Predictions of a model fitted to DFT for materials that may not exist (not first-principles results).

Task: estimate the ML-r²SCAN with HSE06 band edges result for LaPd5 on 6H-SiC(0001) (remark: this method failed a lab check).
Answer: n-SBH 1.21 eV

Q: What does ML-r²SCAN with HSE06 band edges give for the VPd2/AlN(10-10) interface (remark: this method failed a lab check)?
A: The n-SBH is 2.85 eV.

Task: estimate the ML-r²SCAN with HSE06 band edges result for FeGe on CdS(000-1) (remark: this method failed a lab check).
Answer: n-SBH 0.25 eV

Q: What does ML-r²SCAN with HSE06 band edges give for the CrB/InGaAs2(001) interface (remark: this method failed a lab check)?
A: The n-SBH is -0.08 eV.